Values estimated by a neural network for known or invented materials (not simulated directly)

crystal; space group; case; functional; result
YGa₃S₆; P2₁/m, #11; -; ML-r²SCAN; optical refractive index 2.65
Zr(SO₃)₂; P2₁/c, #14; at T = 300 K; ML-r2SCAN+U; CV 1.95 MJ/(m³ K)
Tc₆Sn₉O₂₅; P1̄, #2; -; ML-r²SCAN; binding energy of the electron polaron 152 meV
Sc₆Pd₅Ti; Immm, #71; -; ML-r²SCAN; imaginary dielectric function ε2 (interband only) at 0.75 eV 49.9
Sr₂Y₂O₅; Pnma, #62; -; ML-r²SCAN; wavenumber ν̃ of the most intense IR line 280 cm⁻¹
LaMgPd₂; Pmmn, #59; -; ML-r²SCAN; daylight transmission at 10 nm thickness 37.4 %
C₁₂H₈CuIN₂; P1̄, #2; -; ML-r2SCAN+rVV10 shifted to the HSE06 gap; estimated absorption onset relative to the band gap 0.064 eV
CsKZnCl₄; P2₁/m, #11; -; ML-r2SCAN+rVV10 shifted to the HSE06 gap; birefringence at 589 nm 0.0159